Estimates only: a machine-learned model predicted what each named method would give, and no value below is a calculation or measurement. Some random noise has been added.

For a system consisting of the nearest-neighbour pair of one O atom in an interstitial position and Pd at an interstitial site in rock-salt MgO, the ML-estimated HSE06 binding energy (separated minus paired, all defects neutral) is 3.22 eV.
The work of separation after relaxation obtained with ML-estimated r2SCAN for Ga2O3(100) (β-gallia structure) covered first with B impurities at 9.5e14 cm⁻² and then with Cu(111) (remark: not checked against measurements) is 1.0 J/m2.
[ML-estimated r2SCAN] The interfacial segregation energy for an extra Ag atom between lattice sites at the boundary between Si(111) and a film of MgGa2 (relaxed from COD 1523559) (remark: an idealized interface) is -2.7 eV.
This section concerns the Bi(0001)/bixbyite-type In2O3(110) boundary decorated with Cr at a dose of 9.0e14 cm^-2 (remark: this method failed a lab check: a work of adhesion's change between two substrates), whose work of separation (relaxed, with the impurity staying on whichever surface gives the lower energy) in ML-estimated r2SCAN+rVV10 is 1.4 J/m².
For a pair of adjacent defects in germanium comprising interstitial B and W at a site normally held by Ge, ML-estimated HSE06 gives the binding energy (separated minus paired, all defects neutral) as 2.39 eV.
ML-estimated HSE06 | one Zn atom in an interstitial position as a nearest neighbour of a single Ge atom replacing N in Si2N2O (Cmc21) (remark: all defects neutral) | defect-defect binding energy | 4.7 eV
ML-estimated HSE06 predicts the neutral complex binding energy for an extra F atom between lattice sites in the first coordination shell of Mg occupying one Ge site in Ge (Fd-3m) to be 1.73 eV.
Turning to H at an interstitial site at the junction of Al and Si(111) (remark: an idealized interface), the ML-estimated r2SCAN energy of segregation (dopant at the optimal interface site minus dopant in the semiconductor) amounts to about -0.4 eV.
The ML-estimated HSE06 data give the pair binding energy (energy of the isolated neutral defects minus that of the neutral pair) for the Cl_S substitutional defect paired with the Zr_i defect at nearest-neighbour distance in bulk 2H-MoS2 as 0.3 eV.
